Surrogate-model predictions

crystal, functional, work of separation W_sep [J/m^2]
Ga(100)/MgAu(110) interface, ML-predicted r2SCAN+rVV10, 1.58
Cu(100)/NdB6(111) interface, ML-predicted r2SCAN+rVV10, 2.28
Ni(111)/HoAs(100) interface, ML-predicted r2SCAN+rVV10, 2.43
Hf(0001)/FeCo(110) interface, ML-predicted r2SCAN+rVV10, 4.75
Pt2Si(101)/cubic La(100) interface, ML-predicted r2SCAN+rVV10, 3.63
Hf2Te(001)/PrPt2(100) interface, ML-predicted r2SCAN+rVV10, 1.97
Ti3AlC(111)/BaAg5(0001) interface, ML-predicted r2SCAN+rVV10, 2.78
FeSe2(001)/K2SiF6(111) interface, ML-predicted r2SCAN+rVV10, 0.28